Na3ScCr2SiO11 in I-4m2; ML-r2SCAN; electronic permittivity 3.27
monoclinic CdAg2SiSeS3 in #8; ML-HSE06; electronic permittivity 5.70
rhombohedral ZnCaB2SeO8 in #148; ML-r2SCAN0; electronic permittivity 3.11
orthorhombic Cd2Co2K2Ge3O11 in #74; ML-HSE06; electronic permittivity 3.33
monoclinic Ga2S5 in #9; ML-r2SCAN and r2SCAN+rVV10; electronic permittivity 5.60
orthorhombic MoLi2O4 in #70; ML-r2SCAN; electronic permittivity by r2SCAN 2.92
monoclinic Na16Te7PbO16 in #11; ML-r2SCAN and r2SCAN+rVV10; electronic permittivity 3.70
LuNiBi in F-43m; ML-HSE06; electronic permittivity 18.6
tetragonal BaK3ClO11 in #82; ML-HSE06; electronic permittivity 2.31
orthorhombic Ti2Sr3O7 in #63; ML-r2SCAN; electronic permittivity by r2SCAN 4.87
monoclinic Ra2Ba2O7 in #10; ML-r2SCAN; electronic permittivity by r2SCAN 3.57
tetragonal Ga2CdS4 in #82; ML-HSE06; electronic permittivity 5.13
Sr5O(AsO4)3 in P63/m; ML-r2SCAN; electronic permittivity 2.98
monoclinic Ga7As3O18 in #14; ML-r2SCAN and r2SCAN+rVV10; electronic permittivity 3.81
orthorhombic Ta2Li2O3F6 in #62; ML-r2SCAN0; electronic permittivity 2.50
tetragonal Pd4ZrHf2Sb4 in #121; ML-r2SCAN; electronic permittivity 16.8
monoclinic Ir3VNbMgSb3 in #8; ML-r2SCAN; electronic permittivity by r2SCAN 19.6
tetragonal Li5SiSnBiS8 in #126; ML-r2SCAN; electronic permittivity by r2SCAN 5.60
triclinic IrNiLa2O6 in #2; ML-HSE06; electronic permittivity 5.64
orthorhombic Ga2NaRbO4 in #71; ML-HSE06; electronic permittivity 2.83
hexagonal LuBO3 in #176; ML-HSE06; electronic permittivity 3.06
MnCdO2 in R-3m; ML-r2SCAN; electronic permittivity by r2SCAN 5.94
monoclinic NpNaCd2O6 in #14; ML-r2SCAN+U and HSE06; electronic permittivity 4.30
orthorhombic YBO2F in #36; ML-HSE06; electronic permittivity 2.91